Estimates from a network trained on simulations for known or invented materials (not calculations):

| Compound | Space group | Case | Method | Remark | Result |
|---|---|---|---|---|---|
| SrCuTe2S2O10 | P-1, triclinic | strontium vacancy hopping, ion charge: 2, path: the easiest | ML-r2SCAN on a learned potential's paths | - | migration barrier 1.99 eV |
| Al0.75Ga0.25N/In0.1875Ga0.8125N on GaN(0001) | - | - | ML-HSE06 + SOC | this method failed a lab check | electron barrier from the first layer into the second -1.42 eV |